According to an ML model of a learned potential, a-Ta–Si–Y–O (17.4 at.% Ta, 9.6 at.% Si, 4 at.% Y and 68.9 at.% O) has a mass density ρm of 5.38 g/cm3. At the ML-r2SCAN+rVV10 level, SnS monolayer in contact with HfTe2 shows an unrelaxed interfacial cleavage energy of 0.30 J/m². At the ML-r²SCAN level, an Al3Ni/amorphous ZrO2 gate stack, with 2 O/nm² at the interface (remark: a learned potential made the glass) shows a work of separation with slabs frozen at the interface geometry of 2.70 J/m². According to an ML model of the study of adsorption in HSE06 (starting from r2SCAN's structures), the (10-10) face of α-Ti3SiC2 has a H adsorption energy (HSE06) of -0.16 eV. At the ML-HSE06 level, Rb2WO2F4 (Cm, No. 8) shows an estimated Eg of 5.83 eV. According to ML-r2SCAN+rVV10, amorphous La69Co17Al14 oxide (remark: a learned potential made the glass) has a tensile modulus of 83 GPa. At the ML-r2SCAN+rVV10 with HSE06 band edges level, Pt(111) on top of YTaO4(010) (M′-fergusonite structure) shows an electron barrier height of 1.93 eV. According to an ML model of a dielectric-dependent hybrid+SOC, the interface of Sr0.5Pb0.5TiO3 with LaGaO3, coherently strained to (001)-oriented KTaO3 (remark: this method failed a lab check) has a conduction band offset of LaGaO3 with respect to Sr0.5Pb0.5TiO3 of 1.88 eV.